Estimates, from a fitted model

For each compound: ML-estimated highest phonon frequency ω_max [THz]; ML-estimated Debye temperature [kelvin]; ML-estimated coefficient of thermal expansion [10⁻⁶/K]; ML-estimated heat of formation [eV/atom]; ML-estimated coefficient of thermal conductivity [W/(m K)]
Al4GeTe4: 12 230 11.0 -0.48 2.01
O3PtYb: 19 320 7.8 -2.13 5.1
AgLi2P (C2221): 12 350 23.6 -0.54 3.14
C6F5LiS: 52 250 30.7 -0.96 1.82
CuNb2S6: 13 290 11.5 -0.90 4.39
B2Co2O12Pr2Sr3: 37 440 11.0 -2.87 2.05
CsSi2Au: 15 180 20.2 -0.13 1.78
MnSi2: 14 730 11.0 -0.28 10.3
CeS3 (Cmcm): 13 280 13.2 -1.63 2.01
As3CrYb: 8.3 260 13.2 -0.66 3.19
Zn2O3: 22 450 10.5 -1.26 6.6
SeTe7Zn8: 6.1 230 8.4 -0.63 5.2
Pr3CoO: 8.9 220 11.8 -1.23 2.46
CoGaO3: 21 570 8.4 -1.77 9.2
K2PbCl6 (Fm-3m): 8.7 150 37.9 -1.51 0.80
AsNO: 30 340 11.9 -0.47 11.8
Rb0.75Cs0.25AuI3: 5.5 99 36.3 -0.73 0.425
Nb3S2: 12 360 9.3 -0.89 7.2
Ga0.9B0.1N: 25 650 4.7 -0.73 18.2
AsBi3Co18O16 (I4/mmm): 17 320 13.6 -1.01 6.6
RbSbSe5Si: 13 160 23.1 -0.64 0.60
ytterbium digermanide: 6.7 260 15.7 -0.61 14.2
As2Cu3Eu4O6Si: 18 300 13.2 -2.23 2.07
PdZnO2: 19 380 7.3 -1.16 13.1
Li2CoBrCl5: 12 210 29.6 -1.34 1.23
Ba2O: 6.9 120 26.2 -1.90 5.4
Cl4Cs2Ni: 10 140 33.0 -1.76 0.72
O6TeTm2: 23 420 6.8 -2.87 3.75
Hf0.04Ti0.96C0.91 (Fm-3m): 19 880 8.1 -0.97 37.1
dipotassium tetraiodozincate: 5.6 110 36.8 -1.32 0.59
CdGa3H12Rb: 61 200 28.7 -0.03 1.96
Ca2Se6TaY (P21/c): 8.0 240 13.8 -1.70 0.92